Rough figures, taken from calculations and perturbed at random

Si replacing Hf neighboring Mg replacing Hf (SiHf–MgHf) in baddeleyite-type HfO₂ was studied in approximate HSE06 hybrid DFT (remark: the host may rearrange around Mg_Hf–Si_Hf(0)), where its (0/−2) charge transition level above the VBM equals 1.75 eV.
Within approximate HSE06 hybrid DFT, a missing Si atom neighboring As replacing Si (VSi–AsSi) in zinc-blende Si₀.₅Ge₀.₅ (long-range-ordered alloy) (remark: As_Si–v_Si(+1) can rearrange into a lower defect; at or just beyond a band edge in HSE06) is found to have a (+2/+1) charge transition level above the VBM of -0.03 eV.
The H interstitial neighboring Al replacing Zr (Hᵢ–Al_Zr) in monoclinic ZrO₂ was studied in approximate HSE06 hybrid DFT (remark: the host may rearrange around Al_Zr–H_i(+2)), where its (+2/+1) charge transition level above the VBM equals 0.17 eV.
Diffusion of interstitial Au in AlAs (singly positive) was studied in approximate r2SCAN meta-GGA, where its migration barrier for 3D diffusion equals 0.4 eV.
Ca migration by the interstitial mechanism in BN (space group P63/mmc) (hexagonal, charge +2) was studied in approximate r2SCAN meta-GGA, where its E_mig within the (0 0 1) plane equals 0.18 eV.
Within approximate HSE06 hybrid DFT, Bi on Si's site next to Ga on Si's site in diamond cubic Si (space group Fd-3m) is found to have an E_b (neutral defects, positive if bound) of 2.2 eV.
Zr replacing Al neighboring Cl replacing O (ZrAl–ClO) in alpha-Al₂O₃ (space group No. 167) was studied in approximate HSE06 hybrid DFT (remark: some electrons of Cl_O–Zr_Al(-3) may be the host's own; the host may rearrange around Cl_O(-1)), where its E_b ((Cl_O-Zr_Al) (q = -3) from Cl_O (q = -1) + Zr_Al (q = -1) + e⁻, positive if bound) equals 1.41 eV.
Hf replacing Si neighboring Hf replacing Si (HfSi–HfSi) in low quartz (SiO₂) was studied in approximate HSE06 hybrid DFT, where its (+1/0) charge transition level above the VBM equals 0.06 eV.
A P-vacancy complex (VGe–PGe) in Ge was studied in approximate HSE06 hybrid DFT, where its (−2/−3) charge transition level below the CBM equals 0.47 eV.
Within approximate HSE06 hybrid DFT, Zn replacing Al neighboring Zn replacing Al (ZnAl–ZnAl) in AlN is found to have a (+1/0) charge transition level below the CBM of 4.86 eV.
Within approximate HSE06 hybrid DFT, a missing O atom neighboring Fe replacing Ti (VO–FeTi) in tetragonal SrTiO₃ (remark: sensitive to the host's soft mode; the perfect host can distort, which the reference lacks) is found to have an E_b ((Fe_Ti-v_O) (q = +3) from Fe_Ti (q = +1) + v_O (q = +2), positive if bound) of -0.12 eV.
Te on As's site next to a vacancy of Ga in zinc-blende GaAs (space group F-43m) was studied in approximate HSE06 hybrid DFT (remark: v_Ga can rearrange into a lower defect), where its E_b ((Te_As-v_Ga) (q = -2) from Te_As (q = +1) + v_Ga (q = -3), positive if bound) equals 1.16 eV.
Ga migration by the interstitial mechanism in SiC (space group F-43m) (3C, charge +3) was studied in approximate r2SCAN meta-GGA, where its migration barrier for 3D diffusion equals 2.47 eV.
Within approximate HSE06 hybrid DFT, a missing Sb atom neighboring Si replacing Sb (VSb–SiSb) in GaSb (remark: Si_Sb–v_Sb(-2) can rearrange into a lower defect; the host may rearrange around Si_Sb–v_Sb(-2); Si_Sb–v_Sb can rearrange into a lower defect; v_Sb(-1) can rearrange into a lower defect; v_Sb can rearrange into a lower defect) is found to have an E_b ((Si_Sb-v_Sb) (q = -2) from Si_Sb (q = -1) + v_Sb (q = -1), positive if bound) of -0.26 eV.
Within approximate HSE06 hybrid DFT, F on O's site next to P on Ge's site in alpha-quartz GeO2 (space group P3121) (remark: F_O–P_Ge(0) has rearranged away from the named sites) is found to have an E_b ((F_O-P_Ge) (q = 0) from F_O (q = -1) + P_Ge (q = +1), positive if bound) of 0.61 eV.
A missing O atom neighboring Y replacing La (VO–YLa) in A-La₂O₃ was studied in approximate HSE06 hybrid DFT, where its E_b (neutral defects, positive if bound) equals -0.46 eV.